Estimates, from a fitted model

For each compound: ML-estimated highest phonon frequency ω_max [THz]; ML-estimated thermal conductivity [W/m·K]; ML-estimated thermal expansion coefficient α [10⁻⁶ K⁻¹]
Ag1 Ni1 S2 = 10.8 5.8 13
rhombohedral N3 Nd3 O2 Si1 (R-3) = 27.4 2.21 9
Eu2Ho2O10VZn2 = 22.3 2.58 7.6
Nb3 O2 = 15.8 25.5 7.5
Cd1 K2 Si1 Te4 = 10.4 0.68 29
As3 Bi1 O9 = 28.4 2.44 7.7
NdSc3N4 = 18.0 6.7 9
In0.18Ga0.82N = 21.5 28.4 4.3
Rb2PtCl4 = 9.77 0.91 44
Mg0.04Ba0.96Al2Te4 = 11.0 1.01 17
Na2Fe4CuH6C4O3 = 72.7 2.77 16
Ir0.67S1.92Te0.08 = 13.7 7.5 8
cubic Ag3 Ga1 S3 (P2_13) = 11.0 0.333 13
Cs2 I6 Ir1 = 5.42 0.59 40
Mn0.86Fe0.14CO3 = 43.8 3.93 12
Ho1 In1 O3 = 18.7 9.5 7.9
LiS = 15.5 2.45 25
Cs2Gd3V3S2O15 = 32.1 1.54 14
monoclinic S9 Si8 (P2/c) = 17.8 7.5 11
Ba2Pd0.7Cu0.3P2O8 = 35.0 2.97 11
Ge3 Mn1 N3 Na1 O1 = 25.1 5.5 9
RuSi2 (Pnnm) = 14.8 16.8 7.4
Al4 Bi2 Se9 = 12.3 0.92 13
cubic O9 Re3 Zn2 (Im-3) = 22.4 4.20 6.1
Cr3 O23 P3 W4 = 36.3 3.91 2.9
H9 Re1 Sr1 = 62.5 2.23 25
O3 Zr4 = 15.1 8.7 9
Br1 S1 Ti1 = 12.0 2.80 20
S3 Sn1 Ti1 = 11.3 1.22 14
In0.89Ga0.11As = 7.14 8.6 5.5
Ca9 Ge1 N6 S2 = 21.2 2.67 13
ZnCrO4 = 28.5 3.52 10